Output of a DFT surrogate for real and hypothetical materials (not calculations):

With ML-r²SCAN+rVV10, we obtain for AgRb5As2 in R-3m a c-axis hole mass mh,c of 2.61 m₀.